Predictions of a model fitted to DFT for materials that may not exist

When the MgAl₂Po₄ (1 1 0) surface in I4̄ is calculated with ML-r2SCAN+rVV10, the E_vac − E_VBM is 5.3 eV.
We ran ML-r²SCAN on the KAlSi₂C₃ (1 0 1) surface in P4₂/mmc and found that its E_vac − E_VBM is 2.8 eV.
We ran ML-r²SCAN on the (001) surface of ScZr2TaO8 in P-1 and found that its E_vac − E_VBM is 7.3 eV.
We ran ML-r2SCAN+rVV10 on the In₂HgSiSe₄ (0 0 1) surface in I4̄2m and found that its E_vac − E_VBM is 4.9 eV.
We ran ML-r²SCAN on the NH₄KI₂ (1 1 2) surface in I4₁/amd and found that its E_vac − E_VBM is 5.8 eV.
When a (1 0 2̄) slab of calcium iridium oxide Ca₂IrO₆ in P2₁/c is calculated with ML-r²SCAN, the E_vac − E_VBM is 6.1 eV.
We ran ML-r²SCAN on a (101̄1) slab of lithium actinium antimonide Li₆AcSb₃ in R3̄m and found that its E_vac − E_VBM is 3.4 eV.
We ran ML-r2SCAN+rVV10 on the ordered GeTe₀.₂S₀.₈ (112̄0) surface in R3m and found that its E_vac − E_VBM is 4.9 eV.